A fitted model's guesses for possibly hypothetical materials:

| crystal | space group | method | remark | result |
|---|---|---|---|---|
| Zr0.6Dy0.4O1.54N0.17/4H-SiC interface | - | ML-r2SCAN with hybrid band edges | a learned potential made the glass; this method failed a lab check; 4f levels left out | conduction band offset (Zr0.6Dy0.4O1.54N0.17 relative to 4H-SiC) 0.09 eV |
| AuTiF6 | R-3 | ML-r2SCAN+U | - | m_h 9.8 m_0 |
| crystalline W3MoN4 on a hafnium oxide substrate | - | ML-r2SCAN | a learned potential made the glass; this method failed a lab check | effective metal work function 4.78 eV |
| Sr3Sb on an alumina substrate | - | ML-r2SCAN | a learned potential made the glass | rigid work of separation 2.39 J/m² |